Q: What does ML-DFT-r2SCAN give for Sr4Zn2Cr9Cu4Ru8 (P4/mmm)?
A: The ε_1 at 633 nm is 1.3.

Task: estimate the ML-DFT-r2SCAN result for CsInF6 (R-3).
Answer: frequency ω of the strongest infrared-active mode 535 cm⁻¹